Within ML-r2SCAN+rVV10, La2AsN (space group Pnma) is found to have a minimal lattice thermal conductivity (k_min) of 0.53 W/m·K. Within ML-r²SCAN, SrAgRhF6 (space group P312, No. 149) is found to have a minimal lattice thermal conductivity (k_min) of 0.65 W/m·K. Within ML-r²SCAN, Na2AgSb (space group F-43m, No. 216) is found to have a minimal lattice thermal conductivity (k_min) of 0.52 W/m·K. Ti13Ni2 (space group P-1, No. 2) was studied in ML-r2SCAN+rVV10 (remark: probably metallic, and in good metals electrons carry most of the heat), where its minimal lattice thermal conductivity (k_min) equals 1.0 W/m·K.